Properties predicted by machine learning for materials that may not exist

compound  functional  remark  electron barrier [eV]
tetragonal Ta₂B(001) contact on cubic Rb₂PtCl₆(111)  ML-r2SCAN+rVV10 with HSE06 band edges  this method failed a lab check  0.47
trigonal SiTe₂(0001) contact on tetragonal InGaP₂(100) [zincblende (110)]  ML-r2SCAN+rVV10 with HSE06 band edges  this method failed a lab check  1.21
tetragonal TaP(101) contact on cubic CaS(100), lattice match 2  ML-r2SCAN+rVV10 with HSE06 band edges  this method failed a lab check  1.02
tetragonal MoSi₂(001) contact on rhombohedral CuRhO₂(01-12)  ML-r2SCAN+rVV10 with HSE06 band edges  this method failed a lab check  1.13
face-centered cubic Al(111) contact on cubic ZnGa₂O₄(111), lattice match 2  ML-r2SCAN+rVV10 with HSE06 band edges  this method failed a lab check  0.05
cubic ScPt₃(100) contact on cubic GaAs(100), lattice match 4  ML-r2SCAN+rVV10 with HSE06 band edges  this method failed a lab check  1.03
hexagonal MoP(10-11) contact on half-Heusler ZrCoBi(110)  ML-r2SCAN+rVV10 with HSE06 band edges  this method failed a lab check  0.46
R3m NiS(10-11) on C2/c Ta2O5(110)  ML-r2SCAN+rVV10 with HSE06 band edges  this method failed a lab check  2.34
P63/mmc Re(10-11) on Pnma Sr2Sn(101)  ML-r2SCAN+rVV10 with HSE06 band edges  this method failed a lab check  0.09
body-centered cubic Nb(110) contact on tetragonal Pr₂O₂Te(101)  ML-r2SCAN+rVV10 with HSE06 band edges  this method failed a lab check; 4f levels left out  0.52
Fm-3m TiC(100) on P21 Te2O5(001)  ML-r2SCAN+rVV10 with HSE06 band edges  this method failed a lab check  0.78
hexagonal AuSn(10-11) contact on orthorhombic Ca₂Si(100)  ML-r2SCAN+rVV10 with HSE06 band edges  this method failed a lab check  0.45
tetragonal TaAs(001) contact on triclinic Ca₂V₂O₇(100)  ML-r2SCAN+rVV10 with HSE06 band edges  this method failed a lab check  0.70
face-centered cubic Rh(100) contact on trigonal BaSb₂O₆(10-11)  ML-r2SCAN+rVV10 with HSE06 band edges  this method failed a lab check  1.16
P63/mmc Re(0001) on P63mc KSnAs(10-10)  ML-r2SCAN+rVV10 with HSE06 band edges  this method failed a lab check  0.83
P63/mmc V2AlC(0001) on Ia-3 Lu2O3(110)  ML-r2SCAN+rVV10 with HSE06 band edges  this method failed a lab check  1.32